Values estimated by a neural network for materials that may not exist:

Within ML-r²SCAN+D4, the (01-15) facet of rhombohedral Ge3Te4 [#166] is found to have a WF of 4.7 eV.